Crystal & Space group & Case & Functional & Remark & Ionization potential [eV] \\
\hline
Cd11 Gd1 Ge2 Te15 Tl1 & P-3m1 & (10-11) facet, from the bulk band edges & ML-HSE06 & - & 5.23 \\
Mn1 O6 Ti2 & P-3m1 & (0001) facet, from the bulk band edges & ML-r2SCAN+rVV10 & - & 8.58 \\
Bi1 Nb1 O6 Sr2 & Pn-3 & (100) facet, from the bulk band edges & ML-HSE06 & - & 4.54 \\
I2 Si1 Sr3 & Fddd & (010) facet, from the bulk band edges & ML-r2SCAN+rVV10 & - & 2.91 \\
CrS2Br4 & P-1 & (-111) surface, from the bulk band edges & ML-r2SCAN+rVV10 & - & 6.14 \\
Sr3MgSi16O36 & P-6c2 & (0001) surface, from the bulk band edges & ML-r2SCAN & - & 5.71 \\
Cd3 Se1 Te2 & Cc & (101) facet, from the bulk band edges & ML-HSE06 & - & 5.89 \\
Bi1 O3 Tm1 & Pnma & (001) facet, from the bulk band edges & ML-HSE06 & 4f levels left out & 5.32 \\
RaBi2O6 & P-31m & (10-10) surface, from the bulk band edges & ML-HSE06 & - & 7.67 \\
As2 Mn1 Rb4 S8 & P-1 & (001) facet, from the bulk band edges & ML-r2SCAN+rVV10 & - & 4.19 \\
Cl3 Gd2 P1 & Pbcn & (100) facet, from the bulk band edges & ML-HSE06 & - & 6.00 \\
La2ZnF8 & C2/m & (010) surface, from the bulk band edges & ML-HSE06 & - & 9.45 \\
O6 Te1 Tl1 V1 & P312 & (11-22) facet, from the bulk band edges & ML-r2SCAN & - & 6.55 \\
Ca5 Ga2 P6 & Pbam & (101) facet, from the bulk band edges & ML-r2SCAN & - & 3.41 \\
C6H2CaO4S & Pbcm & (100) surface, from the bulk band edges & ML-r2SCAN & - & 5.90 \\
Bi2 S2 Se1 & C2/m & (110) facet, from the bulk band edges & ML-HSE06 & - & 5.73 \\